Machine-learning estimates, not calculations

theta-Al2O3, first-neighbour pair formed by a single Hf atom replacing Al and Fe on the Al sublattice by ML-estimated HSE06 (remark: shallow levels aren't counted) => E(+2/+1) − E_VBM 0.29 eV